ML-r²SCAN+rVV10 gives K2LaCeTe4 (space group P21) a distance to the next valence band of its spin of 0.59 eV.